Machine-learning estimates, not calculations

| crystal | functional | remark | work of separation [J/m²] |
|---|---|---|---|
| Ce(111) on top of ScPO₄(100) | ML-r2SCAN+rVV10 | this method failed a lab check: a work of adhesion's change between two substrates | 1.2 |
| Mg(0001)/SrTa₄O₁₁(101̄2) stack | ML-r2SCAN+rVV10 | this method failed a lab check: work of separation | 1.4 |
| Os(0001) on top of LiAlO₂(100) | ML-r2SCAN+rVV10 | this method failed a lab check: a work of adhesion's change between two substrates | 0.7 |
| P63/mmc Mo2GaC(10-10) on Im-3m Cs(110) | ML-r2SCAN+rVV10 | - | 0.8 |
| Hf₂S(0001)/Ba₂CaWO₆(101) stack | ML-r2SCAN+rVV10 | this method failed a lab check: work of separation | 0.8 |
| NbP(101)/YPo(100) stack | ML-r2SCAN+rVV10 | - | 2.4 |
| I4/mmm ZrH2(101) on Cmcm CaPtO3(001) | ML-r2SCAN+rVV10 | this method failed a lab check: work of separation | 2.8 |
| KZnF₃(110)/AlP(110) stack | ML-r2SCAN+rVV10 | - | 1.5 |
| ScS(100)/SrPd₂(100) stack | ML-r2SCAN+rVV10 | - | 1.5 |
| Fm-3m LaSb(100) on Fm-3m Pd(111) | ML-r2SCAN+rVV10 | - | 2.8 |
| Ti₆Ge₅(011)/KSmS₂(101̄4) stack | ML-r2SCAN+rVV10 | this method failed a lab check: work of separation | 1.3 |
| La(111) on YTaO4(010) (M′-fergusonite structure) | ML-r2SCAN+rVV10 | this method failed a lab check: a work of adhesion's change between two substrates | 1.2 |
| AgGaTe₂(101)/YPtSb(110) stack | ML-r2SCAN+rVV10 | - | 1.1 |
| CuAlSe₂(110)/RbBr(110) stack | ML-r2SCAN+rVV10 | - | 0.3 |
| PdCoO₂(011̄5)/body-centered cubic W(110) stack | ML-r2SCAN+rVV10 | - | 3.7 |
| monoclinic MoO₂(010)/Co₂MnSn(111) stack | ML-r2SCAN+rVV10 | - | 2.5 |
| Pm-3m LaPd3(111) on P-3m1 CaMg2N2(0001) | ML-r2SCAN+rVV10 | this method failed a lab check: work of separation | 1.5 |
| Bi₂Ru₂O₇(100)/Ir(100) stack | ML-r2SCAN+rVV10 | - | 2.4 |
| SrH₂(100)/ZnCN₂(110) stack | ML-r2SCAN+rVV10 | - | 0.7 |
| Pt₃Si(101̄)/Hf₅Te₄(110) stack | ML-r2SCAN+rVV10 | - | 2 |
| P21/m ZrSe3(001) on Pnma BaCO3(101) | ML-r2SCAN+rVV10 | - | 0.3 |
| A15 W(100)/BiOCl(001) stack | ML-r2SCAN+rVV10 | this method failed a lab check: work of separation | 0.8 |
| Pm-3m YbHg(100) on Pnma Pd3B(001) | ML-r2SCAN+rVV10 | - | 3 |
| Ca(001) on LiYF4(101) (scheelite structure) | ML-r2SCAN+rVV10 | this method failed a lab check: a work of adhesion's change between two substrates | 0.6 |
| V₃B₂(110)/KMgF₃(100) stack | ML-r2SCAN+rVV10 | this method failed a lab check: work of separation | 1 |
| Au(100)/SrZn₂P₂(0001) stack | ML-r2SCAN+rVV10 | this method failed a lab check: work of separation | 1.5 |
| Co₂MnGa(110)/K₃OI(100) stack | ML-r2SCAN+rVV10 | this method failed a lab check: work of separation | 1.3 |
| Ag(001) on top of Nb-terminated Nb₂AlC(0001) | ML-r2SCAN+rVV10 | this method has passed no lab check, and failed one on pairs that react | 3.3 |
| Pm-3m CsHgF3(100) on I4/mmm CaO2(001) | ML-r2SCAN+rVV10 | - | 1 |
| Co₂MnSi(110)/BaHI(001) stack | ML-r2SCAN+rVV10 | this method failed a lab check: work of separation | 0.4 |
| Pm-3m SrTl(100) on P63mc PbI2(0001) [4H polytype] | ML-r2SCAN+rVV10 | this method failed a lab check: work of separation | 1.2 |
| Zn(0001) on top of Ni₂Si(100) | ML-r2SCAN+rVV10 | this method has passed no lab check, and failed one on pairs that react | 2.6 |